Surrogate-model predictions

* body-centered cubic Na (111)/rhombohedral PdCoO2 (01-12) interface: surrogate r2SCAN+rVV10 work of separation 1.55 J/m²
* tetragonal Hf2Si (001)/rhombohedral CuAlO2 (11-20) interface: surrogate r2SCAN+rVV10 (remark: this method failed a lab check: work of separation) work of separation 2.3 J/m²
* cubic CrN (100)/hexagonal YCuO2 (11-22) interface: surrogate r2SCAN+rVV10 work of separation 1.92 J/m²
* cubic Yb (111)/cubic PmPo (100) interface: surrogate r2SCAN+rVV10 work of separation 1.33 J/m²
* Fm-3m Ni(110) on P42/mnm MnO2(100): surrogate r2SCAN+rVV10 (remark: this method failed a lab check: work of separation) work of separation 1.97 J/m²
* Cmcm SrSn(010) on Pm-3m ScF3(110): surrogate r2SCAN+rVV10 (remark: this method failed a lab check: work of separation) work of separation 0.62 J/m²
* hexagonal KSnAs (10-10)/cubic AlAs (100) interface: surrogate r2SCAN+rVV10 work of separation 0.83 J/m²
* orthorhombic FeAl3Si2 (100)/orthorhombic SiSe2 (010) interface: surrogate r2SCAN+rVV10 (remark: this method failed a lab check: work of separation) work of separation 0.35 J/m²
* tetragonal Pd4S (110)/hexagonal LiO (11-20) interface: surrogate r2SCAN+rVV10 (remark: this method failed a lab check: work of separation) work of separation 1.76 J/m²
* orthorhombic antiperovskite Ba3GeO (010)/orthorhombic SrBi2Ta2O9 (100) interface: surrogate r2SCAN+rVV10 work of separation 1.28 J/m²
* P-3m1 HfS2(0001) on P42/mnm MgF2(110): surrogate r2SCAN+rVV10 work of separation 0.24 J/m²
* monoclinic MoTe2 (001)/orthorhombic BaCl2 (100) interface: surrogate r2SCAN+rVV10 (remark: this method failed a lab check: work of separation) work of separation 0.21 J/m²
* Cmcm YGe(010) on R-3m Sb(0001): surrogate r2SCAN+rVV10 work of separation 1.14 J/m²
* MgCu2-type NdPt2 (110)/monoclinic Pd7Se2 (001) interface: surrogate r2SCAN+rVV10 work of separation 2.95 J/m²
* cubic Fe (110)/trigonal TiS2 (0001) interface: surrogate r2SCAN+rVV10 (remark: this method failed a lab check: work of separation) work of separation 2.03 J/m²
* hexagonal Mo2GaC (0001)/orthorhombic Zn2SnO4 (101) [spinel (111)] interface: surrogate r2SCAN+rVV10 (remark: this method failed a lab check: work of separation) work of separation 2.86 J/m²
* Pm-3m TmMg(100) on Pca21 CoAsS(010): surrogate r2SCAN+rVV10 (remark: this method failed a lab check: work of separation) work of separation 3.09 J/m²
* orthorhombic YGe (111)/distorted antiperovskite Ca3AsN (100) interface: surrogate r2SCAN+rVV10 (remark: this method failed a lab check: work of separation) work of separation 1 J/m²
* Pm-3m TbZn(111) on F-43m AlSb(111)B: surrogate r2SCAN+rVV10 (remark: this method failed a lab check: work of separation) work of separation 2.39 J/m²
* cubic InP (100)/orthorhombic Ba3P4 (010) interface: surrogate r2SCAN+rVV10 work of separation 0.99 J/m²
* Zn (0001) on LaGaO3 (120): surrogate r2SCAN+rVV10 (remark: this method failed a lab check: a work of adhesion's change between two substrates) work of separation 0.75 J/m²
* Pd(001) on HfC(110) (rock salt structure): surrogate r2SCAN+rVV10 (remark: this method has passed no lab check, and failed one on pairs that react) work of separation 4.46 J/m²
* monoclinic Cu6Sn5 (001)/monoclinic Pd7Se2 (001) interface: surrogate r2SCAN+rVV10 work of separation 2.51 J/m²
* cubic TaC (100)/cubic CoSi (111) interface: surrogate r2SCAN+rVV10 work of separation 3.44 J/m²